Properties predicted by machine learning for real and hypothetical materials

formula & symmetry & method & density of states at the Fermi level [per eV per atom] \\
\hline
NbV7Mo4 & Pmm2 & ML-r²SCAN & 1.05 \\
ZrW$_2$Mo$_3$ & P4/mmm & ML-r²SCAN & 0.546 \\
Sn$_3$Rh & Cmcm & ML-r²SCAN & 0.356 \\
Mg$_3$Ni$_{20}$SnSe$_4$ & I4mm & ML-r²SCAN & 0.650 \\
Rb$_5$CuY$_2$ & P6$_3$/mmc & ML-r²SCAN+rVV10 & 0.75 \\
BaNi$_2$Ir$_3$ & Cmcm & ML-r²SCAN & 0.84 \\
Ag2Rh3Si5 & P-62m & ML-r²SCAN & 0.250 \\
RbB$_6$Mo$_3$ & R$\bar{3}$m & ML-r²SCAN & 0.329 \\
Pb$_6$NbTe$_2$ & P$\bar{6}$2m & ML-r²SCAN & 0.465 \\
Be$_4$Pd$_2$In$_3$ & C2/m & ML-r²SCAN & 0.228 \\
SbPtIn & P$\bar{6}$2m & ML-r²SCAN & 0.360 \\
LaMgAg$_2$Zn$_2$ & P$\bar{3}$m1 & ML-r²SCAN & 0.611 \\
Lu$_2$NiSb$_2$ & I$\bar{4}$2d & ML-r²SCAN+rVV10 & 0.0699 \\
K3Co2Cl8 & P-1 & ML-r²SCAN+U & 0.549 \\
La3GaP4 & Cmc21 & ML-r²SCAN & 0.0227 \\
ScCo$_2$PtB & P4/mmm & ML-r²SCAN & 0.126 \\
NiCr2Se4 & C2/m & ML-r²SCAN & 0.172 \\
W2Sb3 & C2/m & ML-r²SCAN & 0.371 \\
Y$_3$PdFe$_2$Ga$_2$Sn & Amm2 & ML-r²SCAN & 0.539 \\
Zr$_{15}$Ti$_5$O$_8$ & I4/mmm & ML-r²SCAN & 0.531 \\
Ti$_5$NiSb$_3$ & P6$_3$/mcm & ML-r²SCAN & 0.691 \\
RbUTiTe$_5$ & Pmma & ML-r²SCAN+rVV10 & 0.339 \\
ZnSc$_4$N$_2$Se & P$\bar{6}$m2 & ML-r²SCAN & 0.466 \\
Cu$_6$SbPd$_{17}$Au$_4$ & C2/m & ML-r²SCAN & 0.561 \\